Estimated by a model fitted to DFT

tetragonal TeO2(110) grown on scheelite-type SrZnF4(112) / estimated r2SCAN+rVV10 / work of interfacial separation 0.6 J/m²
Fm-3m ThP(100) on P42/mnm CoGa3(001) / estimated r2SCAN+rVV10 / work of interfacial separation 2.1 J/m²
Cmce Ga(001) on P4/mmm TaRu(101) / estimated r2SCAN+rVV10 / work of interfacial separation 3.05 J/m²
Pnma SrNbO3(010) on I-42d CaGeN2(001) / estimated r2SCAN+rVV10 (remark: this method failed a lab check: work of separation) / work of interfacial separation 3.37 J/m²